Surrogate-model predictions

According to ML-predicted r²SCAN+rVV10, hexagonal MnBi(101̄0)/rhombohedral LaAlO₃(101̄4) (remark: this method failed a lab check: work of separation) has an ideal work of separation of 0.88 J/m².
At the ML-predicted r²SCAN+rVV10 level, tetragonal MoSi₂(110)/hexagonal ZrNi₃(0001) shows an ideal work of separation of 4.34 J/m².